Estimates, from a fitted model

ML-estimated bulk modulus K [gigapascals]
TiNb2C = 190
K0.4Li0.6IO3 = 29
Sr4Nb2SiAg4O13 = 100
Ir4Bi4Re3NdO26 = 120
BPd = 210
Ti3Si0.19Ge0.81C2 = 180
V0.16Os0.84B = 350
BaFeNaO3 [Cmce] = 73
Bi3Al5Nd2SrO16 = 160
Fe1.35Ni1.65P [I-4] = 180
ScIn3C2Cl4 = 32
Sn0.24Pb0.76S = 43
Nb6P = 200
ScInO3 = 180
YbBaC4N7 = 59
Y0.06Cr1.15Te2 = 43
MgPW3 = 220
Cu3C = 140
Fe4YAs12 = 120
NZn2 = 110
Nd3ErSe6 = 71
RuH3 = 130
CaNi4Ge12 = 110
CrGe2 = 120